Approximate values from a learned model for materials that may not exist (not first-principles results)

compound  symmetry  case  functional  remark  result
monoclinic Cu<sub>2</sub>TeSe<sub>3</sub>  Cc  -  ML-r²SCAN+rVV10  -  estimated band-gap energy 0.4 eV
tetragonal YPO<sub>4</sub>(100)/rhombohedral Bi<sub>2</sub>Te<sub>3</sub>(0001)  -  -  ML-r²SCAN+rVV10 with HSE06 band edges  -  valence band offset (film relative to the substrate) -3.3 eV
triclinic Y<sub>3</sub>As<sub>3</sub>WO<sub>15</sub>  P-1  -  ML-hybrid DFT (HSE06)  -  high-frequency dielectric constant 3.4
amorphous Si96Ba4 oxynitride with 19% N  -  -  ML-r²SCAN+rVV10  a learned potential made the glass  per-atom formation energy -2.5 eV/atom
hexagonal Hf<sub>2</sub>In<sub>2</sub>C  P6<sub>3</sub>/mmc  -  ML-DFT (r2SCAN)  -  formation energy per atom -0.6 eV/atom
CuZn(110) on a Nb<sub>2</sub>O<sub>5</sub>(110) substrate  -  -  ML-r²SCAN+rVV10 with HSE06 band edges  -  n-SBH 0.9 eV
Na6GeI8  Fm-3m  -  ML-r²SCAN+rVV10  -  effective mass of electrons 0.6 m_e
LaAg5  P6/mmm  (11-21) surface  ML-DFT (r2SCAN)  -  work function φ 3.6 eV
tetragonal TiAlN<sub>2</sub>(001) [rock salt (100)]/cubic BAs(110)  -  -  ML-r²SCAN+rVV10 with HSE06 band edges  this method failed a lab check  n-SBH 1.5 eV
cubic YNb<sub>2</sub>  Fd-3m  -  ML-DFT (PBEsol)  -  ρ(300 K) 69 micro-ohm cm
cubic MgSe(100)/hexagonal MoSe<sub>2</sub>(0001)  -  -  ML-r²SCAN+rVV10 with HSE06 band edges  -  valence band offset (film relative to the substrate) -0.2 eV
Tb3Nb2PO12  P2/c  -  ML-r²SCAN+rVV10  4f levels left out  estimated band-gap energy 3.8 eV